ML-r²SCAN+U gives Mg3MnVO5 (Cmcm) (remark: without LO-TO splitting) a top zone-centre optical mode of 616 cm^-1.

ML-r²SCAN+rVV10 with HSE06 band edges gives the orthorhombic MgB7(011)/Ga5C3N(0001) (P63/mmc) heterojunction a ΔEv (MgB7 relative to Ga5C3N) of 0.31 eV.

ML-r²SCAN with HSE06 band edges gives Li on Be's site in CuBeGaSe3 (Cm) (in the growth that favours it most) (remark: further charges may be stable) a ΔHf (EF = E_VBM + Eg/2) of -0.37 eV.

ML-r²SCAN+rVV10 predicts that the (010) facet of AlB2P3 (Cc) has a γ_surf of 1.59 J m-2.

ML-r²SCAN+rVV10 gives a pair of S_Se and Se_S antisite defects in Sn6Nb2Se3S (C2/m) (charge: 0) a total energy change on exchanging the positions of two nearby atoms of -0.01 eV.

ML-r²SCAN+rVV10 predicts that Ca4Sn9Pd8S17 (P41) has a formation enthalpy of -0.87 eV per atom.

ML-r²SCAN predicts that crystalline Ti3AlN4 on top of a-Al2O3 (remark: a learned potential made the glass) has an ideal work of separation with unrelaxed surfaces of 1.45 J m-2.

ML-r²SCAN predicts that the (10-10) surface of Ag3Mo2Tl (P-3m1) has a workfunction of 4.23 eV.

ML-r²SCAN+rVV10 with HSE06 band edges predicts that a cubic Ac(100)/rhombohedral CuAlO2(11-20) stack, coincidence cell 3 (remark: this method failed a lab check) has an electron Schottky barrier of 1.26 eV.

ML-r²SCAN+rVV10, from the Fermi surface gives MgY (R3) an average Drude plasma frequency of 2.07 eV.

ML-r²SCAN+rVV10 predicts that a film of hexagonal NbAu2(10-10) on tetragonal Mo2N(001) (remark: this method failed a lab check) has an interface separation energy of 4.18 J m-2.

ML-r²SCAN+rVV10 predicts that Ni(111) on NbB(010) (CrB structure) (remark: this method failed a lab check) has a work of interfacial separation per unit area of 4.66 J m-2.

ML-r²SCAN predicts that Sc4SrAu2Zn (R-3m) has a formation enthalpy of -0.51 eV per atom.

ML-r²SCAN+U predicts that Ca and Li on each other's sites in Li2CaUF8 (I-4m2) (charge: 0) has a total energy change on exchanging the positions of two nearby atoms of 0.48 eV.

ML-HSE06 predicts that CsLuO2 (R-3m) has a high-frequency relative permittivity of 3.70.

ML-HSE06 gives the (101) surface of CsScUS5 (Cmcm) (from the bulk band edges) an E_vac − E_VBM of 6.00 eV.